Wherever a method is named below, the value is a machine-learned estimate of what it would give, not a calculation or measurement. Some random noise has been added.

System: the first-neighbour pair formed by a single In vacancy and the Ca-on-In substitution in In2O3; functional: ML-estimated HSE06; pair binding energy (neutral charge states, negative if unbound): -0.04 eV.
In this work, the association energy (energy released on pairing, with all species neutral) for the nearest-neighbour pair of an extra H atom between lattice sites and the Ni interstitial in CdTe (F-43m) at the ML-estimated HSE06 level is about 1.6 eV.
Applied to an interstitial vanadium atom next to the Si-on-La substitution in LaAlO3, ML-estimated HSE06 gives the neutral-pair binding energy as about 4.7 eV.
In ML-estimated HSE06, the neutral-state binding energy associated with the Ta_i defect as a nearest neighbour of an interstitial Mo atom in In2O3 is about 0.85 eV.
Based on ML-estimated HSE06, the neutral binding energy (referenced to the two isolated neutral defects, positive if pairing is favoured) for the first-neighbour pair formed by vanadium substituting for B and H substituting for N in BN (P63/mmc) is estimated at 6.0 eV.
Turning to W substituting for Ti as a nearest neighbour of the V_O defect in TiO2 (P42/mnm), the ML-estimated HSE06 defect binding energy (pair and separate parts all uncharged, positive means bound) amounts to 0.5 eV.
The ML-estimated HSE06 prediction for the defect-defect binding energy of a complex of the Al interstitial and a single W interstitial at nearest-neighbour separation in rutile TiO2 (remark: all defects neutral) is -0.8 eV.
Question: For the Zr_i defect and the O interstitial in adjacent positions in the rutile GeO2 lattice, what is the defect binding energy (pair and separate parts all uncharged, positive means bound) in ML-estimated HSE06? Answer: 4.2 eV.
We consider substitutional Hf on the In site as a nearest neighbour of Mo occupying one In site in In0.5Ga0.5As, with In and Ga in alternate (001) planes (the real alloy is mostly random), for which the ML-estimated HSE06 neutral binding energy (referenced to the two isolated neutral defects, positive if pairing is favoured) is 0.1 eV.
[ML-estimated HSE06] The binding energy (separated minus paired, all defects neutral) for a complex of the Pt_i defect and Y substituting for Cd at nearest-neighbour separation in zinc-blende CdTe is about 1.19 eV.
Using ML-estimated HSE06, we find that the pair dissociation energy (energy needed to split the neutral pair into isolated neutral defects) for a complex of a single Br atom replacing As and a single B atom replacing Al at nearest-neighbour separation in zinc-blende AlAs is 0.8 eV.
Applied to HfO2 (P21/c) with a single Si atom replacing O sitting right next to F substituting for O, ML-estimated HSE06 gives the binding energy (energy released when two neutral defects form a neutral pair) as 1.36 eV.
Using ML-estimated HSE06, we find that the pair stabilization energy (energy saved by combining two neutral defects into a neutral complex) for interstitial vanadium and the F_O substitutional defect side by side in α-Al2O3 is about -0.6 eV.
With the ML-estimated HSE06 functional, the neutral-state binding energy for monolayer WS2 with an extra Pd atom on the monolayer sitting right next to the V_W defect works out to 3.8 eV.
